Pd1 Ru2 V1 (#166) by ML-r²SCAN → ε_2 at 633 nm 48
K1 Pd15 Y4 (#123) by ML-r²SCAN → ε_2 at 633 nm 14